Formula; Symmetry; System; Method; Result
MgZn28In8Ga3N8(0 0 1) surface; Pm; -; ML-RPBE; adsorption energy of O by RPBE 0.44 eV
Sc6Se5; R3m; (11-20) surface; an ML model of the study of adsorption in HSE06 (starting from r2SCAN's structures); adsorption energy of F by HSE06 -3.16 eV
titanium gallium antimonide Ti5GaSb2; I4/mcm; (1 0 1) surface; an ML model of the study of adsorption in HSE06+D4 (starting from r2SCAN's structures); adsorption energy of CO by HSE06+D4 -3.53 eV
Ba-Sn-Bi compound Ba2SnBi4; I4/mmm; (1 0 3) surface; ML-r²SCAN; adsorption energy of H by r2SCAN 0.20 eV
Ba-Cu-In compound BaCu5In; Pnma; (2 1 0) surface; an ML model of the study of adsorption in HSE06+D4 (starting from r2SCAN's structures); adsorption energy of HCOO by HSE06+D4 -2.85 eV
Ti6SnSb; Pm-3; (211) surface; ML-RPBE; adsorption energy of O by RPBE -3.26 eV
Ti2SiSb3(0 0 1) surface; P-4m2; -; an ML model of the study of adsorption in HSE06+D4 (starting from r2SCAN's structures); adsorption energy of H by HSE06+D4 -0.19 eV
La-V-Fe compound LaV2Fe9; R-3m; (0001) surface; ML-RPBE; adsorption energy of CH3 by RPBE 0.36 eV
aluminum iron germanide AlFeGe; P4/nmm; (1 0 2) surface; ML-r²SCAN; adsorption energy of H2O by r2SCAN -0.65 eV
Ni2CuAl; I4/mmm; (112) surface; ML-RPBE; adsorption energy of C by RPBE 2.61 eV
samarium nickelate(0001) surface; R-3c; -; an ML model of the study of adsorption in HSE06 (starting from r2SCAN's structures); adsorption energy of S by HSE06 -0.05 eV
CaZr2MoIn2; P4/mmm; (100) surface; ML-RPBE; adsorption energy of H by RPBE -0.84 eV